Estimated by a model fitted to DFT

At the ML-estimated r2SCAN+rVV10 level, P-6m2 MoP(10-10) on Im-3m Mo(100) shows an interface separation energy of 5.21 J/m2.

According to ML-estimated r2SCAN+rVV10, Fm-3m Ir(111)/F-43m AlP(111)B (remark: this method failed a lab check: work of separation) has an interface separation energy of 3.26 J/m2.

According to ML-estimated r2SCAN+rVV10, P6/mmm SrAg5(0001)/Cmcm LaRh(001) has an interface separation energy of 1.86 J/m2.

According to ML-estimated r2SCAN+rVV10, Cmc21 MoP2(111) on R-3m RbTmS2(10-14) (remark: this method failed a lab check: work of separation) has an interface separation energy of 0.91 J/m2.

At the ML-estimated r2SCAN+rVV10 level, Ama2 Sr2GeSe4(100) on R-3 ZnTiO3(10-14) shows an interface separation energy of 0.61 J/m2.

According to ML-estimated r2SCAN+rVV10, Pm-3m HfRu(110)/Cmcm ScSi(001) has an interface separation energy of 2.83 J/m2.

At the ML-estimated r2SCAN+rVV10 level, Fd-3m LaNi2(111) on Pm-3m ErMg(100) shows an interface separation energy of 2.37 J/m2.

At the ML-estimated r2SCAN+rVV10 level, Pm-3n Mo3Si(100) on Pca21 HfO2(110) (remark: this method failed a lab check: work of separation) shows an interface separation energy of 2.48 J/m2.

According to ML-estimated r2SCAN+rVV10, P-6m2 ZrTe(11-20) on I4/mcm CoSn2(100) has an interface separation energy of 1.44 J/m2.

At the ML-estimated r2SCAN+rVV10 level, P6_3/mmc Tl(10-10)/Ibam Ba2ZnBi2(110) (remark: this method failed a lab check: work of separation) shows an interface separation energy of 0.65 J/m2.

At the ML-estimated r2SCAN+rVV10 level, R-3m Ba3P2O8(0001) on C2/c Ta2O5(100) shows an interface separation energy of 0.47 J/m2.

At the ML-estimated r2SCAN+rVV10 level, Cmcm Gd3NbO7(100)/P-62m NaO(10-10) shows an interface separation energy of 1.81 J/m2.

According to ML-estimated r2SCAN+rVV10, P4/mbm V3B2(110)/I4/mmm MoSi2(101) has an interface separation energy of 4.49 J/m2.

According to ML-estimated r2SCAN+rVV10, P63/mmc Co(0001) on I-42d CuAlS2(101) (remark: this method failed a lab check: work of separation) has an interface separation energy of 1.58 J/m2.

According to ML-estimated r2SCAN+rVV10, I4/mcm Fe2B(211)/Fm-3m LaMg3(100) has an interface separation energy of 2.51 J/m2.

At the ML-estimated r2SCAN+rVV10 level, P6/mmm ThNi2(0001)/Fm-3m YH2(111) shows an interface separation energy of 2.68 J/m2.